Surrogate-model predictions for materials that may not exist (not first-principles results):

Mo2TeSe3 in Pbcm, (111) surface; ML-r²SCAN+rVV10; surface energy per unit area: 0.87 J/m²
melt-quenched amorphous aluminum oxynitride (AlO0.947N0.368); ML-HSE (remark: a learned potential made the glass); predicted bandgap energy with band tails included: 3.94 eV
Mg0.0625Cd0.9375S/Mg0.5Zn0.5Se interface, strained to Zn0.5Mg0.5Se (001); ML-HSE06+SOC (remark: this method failed a lab check); electron barrier from Cd0.9375Mg0.0625S into Zn0.5Mg0.5Se: 0.88 eV
ZrTa2As (zirconium tantalum arsenide) in Cmmm, (100) slab; an ML model of the study of adsorption in HSE06+D4 (starting from r²SCAN's structures); N adsorption energy (HSE06+D4): -2.87 eV
CuAl3As2Se2 in P-4m2, Mg_Al defect; ML-r²SCAN with HSE06 band edges (remark: further charges may be stable); acceptor ionization energy (0/-): 0.11 eV
RbAl6Ni2WN14 in P3m1, (0001) slab; ML-r²SCAN; vacuum work function: 2.18 eV
Sc4TaP3S16 in Pmm2; ML-GGA-PBEsol (remark: without LO-TO splitting); highest Γ-point phonon frequency: 591 cm^-1
bct indium, dilute Zn solute; ML-r²SCAN; heat of solution with respect to the pure elemental solute: 0.41 eV